Predictions of a model fitted to DFT:

Compound & Space group & System & Functional & Remark & Result \\
\hline
MgF2 & Pbcn & O on F's site & ML-DFT-HSE06 & further charges may be stable & transition level above valence band (+1/0) 1.7 eV \\
hexagonal Ta$_{4}$VGa$_{3}$(11-20) surface & P-6m2 & - & ML-DFT-r2SCAN & - & work function 4.5 eV \\
cubic Sr$_{6}$IrO$_{8}$ & Fm-3m & - & ML-DFT-r2SCAN & - & shear modulus 51 GPa \\
rhombohedral lanthanum orthoantimonate & R-3m & - & ML-DFT-r2SCAN & - & shear modulus 58 GPa \\
Pm-3m SrTiO$_{3}$(110)/P-3m1 BaMg$_{2}$Bi$_{2}$(10-11) heterostructure & - & - & ML-r2SCAN+rVV10 with HSE06 band edges & - & valence offset (film less substrate) -3.7 eV \\
tetragonal Rb$_{2}$Na$_{4}$Be$_{2}$O$_{5}$ & P4$_{2}$/mnm & - & ML-DFT-r2SCAN & - & mean electron mass 0.4 electron masses \\
orthorhombic LaAuZn & Pnma & point defect v$_{Zn}^{×}$, in the zinc-rich limit & ML-DFT-r2SCAN & - & defect formation energy 1.0 eV \\
monoclinic Ga$_{3}$AlO$_{6}$ & C2/c & point defect v$_{Ga}$ & ML-DFT-HSE06 & further charges may be stable & transition level above valence band (0/-1) 1.7 eV \\